Estimated by a model fitted to DFT

Task: estimate the ML-r²SCAN result for vacancy-assisted diffusion of substitutional arsenic on oxygen sites in bixbyite Y2O3 (1+ charge state).
Answer: migration barrier 2.11 eV

Task: estimate the ML-predicted r²SCAN result for interstitial boron diffusion in monoclinic ZrO2 (1+ charge state).
Answer: migration barrier 1.23 eV

Q: What does ML-HSE give for the barium–boron complex (Ba(Hf)–B(Hf)) in monoclinic HfO2?
A: The complex binding energy (> 0 is attractive) for neutral defects is 2.32 eV.

Q: What does ML-HSE give for the carbon–scandium complex (C(i)–Sc(C)) in 4H-SiC [P63mc] (remark: shallow levels aren't counted)?
A: The (+1/+2) defect level above the top of the valence band is 1.16 eV.

Task: estimate the ML-estimated HSE result for In on Ga's site next to interstitial Cl in β-Ga2O3 [C2/m] (remark: shallow levels aren't counted).
Answer: (0/+1) defect level above the top of the valence band 2.69 eV

Q: What does ML-predicted HSE give for the beryllium–silicon complex (Be(i)–Si(Al)) in theta-Al2O3 [C2/m]?
A: The complex binding energy (> 0 is attractive) for n-type limit, E_F = E_c is 0.99 eV.

Q: What does ML-estimated HSE give for Mg on Sc's site next to interstitial Mn in cubic Sc2O3 [Ia-3] (remark: shallow levels aren't counted)?
A: The (0/+1) defect level above the top of the valence band is 3.18 eV.

Task: estimate the surrogate HSE result for the manganese–tin complex (Mn(i)–Sn(Si)) in Si-I.
Answer: complex binding energy (> 0 is attractive) for (Sn(Si)–Mn(i))⁺¹ formed from Sn(Si)⁰ + Mn(i)⁺¹ 0.17 eV

Q: What does estimated HSE give for the tellurium–gallium complex (Te(Ge)–Ga(Ge)) in diamond-cubic Ge [Fd-3m]?
A: The complex binding energy (> 0 is attractive) for neutral defects is 1.58 eV.

Task: estimate the estimated HSE result for a lanthanum–aluminum divacancy (Vac(La)–Vac(Al)) in rhombohedral perovskite AlLaO3.
Answer: complex binding energy (> 0 is attractive) for n-type limit, E_F = E_c -1.35 eV

Q: What does ML-predicted HSE give for the magnesium–magnesium complex (Mg(Si)–Mg(Si)) in sinoite (Si2N2O)?
A: The complex binding energy (> 0 is attractive) for (Mg(Si)–Mg(Si))⁻⁴ formed from Mg(Si)⁻² + Mg(Si)⁻² is -2.31 eV.

Task: estimate the ML-predicted HSE result for Sr on Zr's site next to Ti on Hf's site in HfZrO4 [Pc] (an ordered alloy) (remark: shallow levels aren't counted).
Answer: (-3/-2) defect level above the top of the valence band 4.18 eV

Task: estimate the ML-HSE result for the yttrium–rhenium complex (Y(Al)–Re(Al)) in 2H-AlN.
Answer: complex binding energy (> 0 is attractive) for (Re(Al)–Y(Al))⁻¹ formed from Re(Al)⁻¹ + Y(Al)⁰ 0.32 eV

Q: What does surrogate HSE give for vacancy-assisted diffusion of substitutional silicon on cadmium sites in zinc blende CdTe (2- charge state)?
A: The migration barrier is 1.79 eV.

Task: estimate the ML-estimated HSE result for the yttrium–tungsten complex (Y(Ge)–W(Ge)) in alpha-quartz GeO2 [P3121].
Answer: complex binding energy (> 0 is attractive) for (W(Ge)–Y(Ge))⁰ formed from W(Ge)⁺¹ + Y(Ge)⁻¹ 1.18 eV

Q: What does surrogate HSE give for C on N's site next to Ca on Ga's site in wurtzite GaN [P63mc]?
A: The complex binding energy (> 0 is attractive) for neutral defects is 0.76 eV.